Calculated results with some random noise added

[approximate r2SCAN] Sc2O3, substitutional Mg on the Sc sublattice diffusing with a Sc vacancy [-4], bixbyite (remark: The guest and the vacancy have formal charges of one sign, so they may repel, and be kept together only by the definition): migration barrier (in all three dimensions) = 2.87 eV
[approximate r2SCAN] CaF2 (space group Fm-3m), Co(i) carrying total charge +2, fluorite-type, unpaired electrons: 3 (remark: By the program's test, r2SCAN's top is a crossing of two electronic states, and not a smooth saddle): hopping barrier for long-range diffusion (in all three dimensions) = 2.04 eV